The following values are all machine-learning estimates of the named functional's results, rather than calculations or measurements. Some random noise has been added.

For substitutional Mg at the interface of Si(111) with an overlayer of Nb6C5 (remark: an idealized interface), the dopant segregation energy expected from ML-r2SCAN is -3.6 eV.
Note that the ML-r2SCAN bulk-to-interface transfer energy (dopant energy at the best interface site minus that in the semiconductor) for interstitial S at the boundary between Si(110) and a film of HfRu (remark: an idealized interface) is -3.23 eV.
Note on the TiN(001)/CaF2(110) (fluorite structure) stack with an amount of Mn equivalent to 0.17 ML between the layers (remark: this method failed a lab check: a work of adhesion's change between two substrates): relaxed work of adhesion with ML-r2SCAN+rVV10 is about 0.9 J/m2.
Applied to an iron substitutional paired with an antimony substitutional in diamond-cubic Ge, ML-HSE06 gives the binding energy (positive if they attract) (between neutral defects) as about 1.2 eV.
The relaxed adhesion energy (work per area to split the interface, minimized over which surface keeps the impurity) for Au(111) on ZrO2(001) (baddeleyite structure) with 5.6 Cl atoms per square nanometre trapped beneath the film (remark: this method failed a lab check: a work of adhesion's change between two substrates), according to ML-r2SCAN+rVV10, is 0.5 J/m2.
With the ML-r2SCAN functional, the relaxed separation energy per unit area for Rh(001) deposited over 0.74 ML of Cl on In2O3(110) (bixbyite structure) (remark: not checked against measurements) works out to 0.14 J/m2.
The ML-r2SCAN result for the separation energy per unit area (after relaxation, impurity kept on the side that minimizes the energy) of Ta2C(01-11) (anti-CdI2 structure) coated with Al3Sc(111), with 6.3 atoms of F per square nanometre at the boundary (remark: not checked against measurements) is 0.9 J/m2.
Method: ML-r2SCAN+rVV10; property: work of separation; structure: Cu(111) bonded to SrO-terminated SrTiO3(001) (cubic perovskite structure) with a sheet density of 9.2e14 F atoms per cm² in between (remark: this method failed a lab check: a work of adhesion's change between two substrates); value: 1.21 J/m2.
Here the binding energy Eb (neutral defects, energy released on pairing) for In_Hf-Sc_i in zircon-type HfSiO4 is given by ML-HSE06 as about 7.0 eV.
Density functional theory with ML-HSE06 puts the binding energy (positive if they attract) (between neutral defects) for a complex of carbon at an interstitial site and a sulfur substitutional on oxygen in rutile (titania) at 0.5 eV.
ML-HSE06 | vanadium incorporated on the beryllium sublattice paired with lithium at an interstitial site in wurtzite BeO (P6$_3$mc) | E$_b$ (positive = bound) for neutral defects | 1.0 eV
The ML-HSE06 prediction for the binding energy of the complex for neutral defects (positive means attraction) of the (V(O) + Sc(Si)) complex in Si2N2O (Cmc21, orthorhombic) is 3.1 eV.
In the ML-HSE06 description of the Sn–Sc complex (SnGe–ScSi) in zinc-blende Si0.5Ge0.5 (ordered alloy), the binding energy (positive if they attract) (between neutral defects) is 0.1 eV.
